Source of all values: a machine-learned model estimating the named method's output, not calculations or measurements. Some random noise has been added.

For the relaxed separation energy per unit area of Al-terminated Ti2AlC(0001) (211 MAX structure) covered first with fluorine at 0.71 monolayer coverage and then with Ca(111) (remark: not checked against measurements), surrogate DFT (r2SCAN) yields 1.3 J m⁻².
Our surrogate r2SCAN+rVV10 estimate of the interfacial work of separation for an overlayer of Cu(111) on B-terminated ReB2(0001) (rhenium diboride structure) with titanium at a coverage of 1/4 ML at the buried interface (remark: this method has passed no lab check, and failed one on pairs that react) is about 2.11 J m⁻².
When an interface holding 6.1 atoms/nm² of phosphorus between Cr(110) and VSi-terminated V3Si(001) (A15 structure) (remark: not checked against measurements) is treated with surrogate DFT (r2SCAN), the work of adhesion (energy per area to part the interface into relaxed surfaces, leaving the impurity where the energy is lower) is 3.28 J m⁻².
Based on surrogate DFT (r2SCAN), the interfacial work of separation for the Cu(111)-on-Ga2O3(100) (β-gallia structure) interface carrying boron at an areal density of 11.4 nm^-2 (remark: not checked against measurements) is estimated at about 0.19 J m⁻².
Surrogate DFT (r2SCAN) | a film of Tl(0001) on MoB2(01-12) (rhombohedral MoB2 structure) with 1.42 ML of nitrogen at the interface (remark: not checked against measurements) | relaxed work of separation | 0.58 J m⁻²
For an interface holding chlorine at a dose of 4.3e14 cm^-2 between In(101) and B-terminated VB2(0001) (aluminium diboride structure) (remark: this method has passed no lab check, and failed one on pairs that react), the relaxed separation work (lower of the values for leaving the impurity on the film or on the substrate) expected from surrogate r2SCAN+rVV10 is 1.5 J m⁻².
System: Co(0001) in contact with Al-terminated Ti2AlC(0001) (211 MAX structure) across an interface containing 6.9 atoms of hydrogen per square nanometre (remark: not checked against measurements); functional: surrogate DFT (r2SCAN); interfacial work of separation (both surfaces relaxed, impurity retained by the one that binds it more strongly): about 3.78 J m⁻².
The short answer is that the surrogate r2SCAN+rVV10 relaxed interfacial work of separation for an interface holding 0.38 ML of carbon between In(101) and Sr-terminated SrVO3(001) (cubic perovskite structure) (remark: this method has passed no lab check, and failed one on pairs that react) is 0.5 J m⁻².
Property: relaxed work of separation (impurity left on the energetically preferred surface); system: the interface between Co(0001) and TiO2-terminated SrTiO3(001) (cubic perovskite structure) containing an amount of silicon equivalent to 0.27 ML (remark: this method failed a lab check: a work of adhesion's change between two substrates); surrogate r2SCAN+rVV10 value: 1.33 J m⁻².
Result for the Re(0001)-on-TiC(110) (rock salt structure) interface carrying 5.3 sulfur atoms per square nanometre (remark: not checked against measurements), surrogate DFT (r2SCAN) level, relaxed work of separation: about 2.0 J m⁻².
For a film of RuAl(110) on YF3(001) (β-YF3 structure) with 8.0 atoms of fluorine per square nanometre at the interface (remark: this method failed a lab check: a work of adhesion's change between two substrates), the interfacial work of separation (both surfaces relaxed, impurity retained by the one that binds it more strongly) at the surrogate r2SCAN+rVV10 level of theory is 0.4 J m⁻².
According to surrogate r2SCAN+rVV10, the relaxed film-substrate work of separation for Rh(111) on Li3PO4(110) (lithiophosphate structure) with 2.6 oxygen atoms per square nanometre between them (remark: this method failed a lab check: a work of adhesion's change between two substrates) equals about 0.7 J m⁻².
In the case of the Sn(100)/PtSi(111) (MnP structure) interface with 4.5 atoms of chlorine per square nanometre (remark: this method has passed no lab check, and failed one on pairs that react), the relaxed separation energy per unit area from surrogate r2SCAN+rVV10 is 0.94 J m⁻².
For the Re(0001)-on-ZrO2(-111) (baddeleyite structure) interface carrying a sheet density of 1.4e15 boron atoms per cm² (remark: this method failed a lab check: a work of adhesion's change between two substrates), the surrogate r2SCAN+rVV10 relaxed work of separation is about 1.6 J m⁻².
For the work of separation (relaxed, with the impurity staying on whichever surface gives the lower energy) of the Os(0001)/ZnO(10-10) (wurtzite structure) interface with 4.0 atoms of boron per square nanometre (remark: not checked against measurements), surrogate DFT (r2SCAN) yields about 2.2 J m⁻².
The work of separation for Mo(110) deposited over 11.9 atoms of fluorine per square nanometre on HfO2(100) (polar orthorhombic hafnia structure) (remark: not checked against measurements), according to surrogate DFT (r2SCAN), is 0.9 J m⁻².
In this work, the film-substrate work of separation (including relaxation, with the impurity remaining on the surface where it is more stable) for the Rh(001)/LiNbO3(11-20) (lithium niobate structure) stack with 0.82 ML of chromium between the layers (remark: this method failed a lab check: a work of adhesion's change between two substrates) at the surrogate r2SCAN+rVV10 level is 2.56 J m⁻².
